Properties predicted by machine learning for real and hypothetical materials (not simulated directly).

Compound  Symmetry  Method  R(633 nm) [%]
orthorhombic ZrMo<sub>2</sub>Fe<sub>4</sub>  #38  ML-r²SCAN  60.4